Estimated by a model fitted to DFT

Sc on Al's site next to interstitial K in α-Al2O3 in R-3c was studied in ML-estimated hybrid DFT (HSE06), where its binding energy (positive if they attract) (Sc_Al(0) + K_i(+1) → Sc_Al–K_i(+1)) equals 0.19 eV.

Within ML-hybrid DFT (HSE06), C_N–C_i in beta-silicon nitride in No. 176 is found to have a binding energy (positive if they attract) (between neutral defects) of 2.74 eV.

N_O–Va_Hf in baddeleyite-type hafnia was studied in estimated hybrid DFT (HSE06), where its binding energy (positive if they attract) (Fermi level at the host's own trapped hole's level) equals 3.74 eV.

Ti_In–K_i in c-indium(III) oxide was studied in surrogate hybrid DFT (HSE06), where its binding energy (positive if they attract) (Fermi level at the conduction band's bottom) equals -0.19 eV.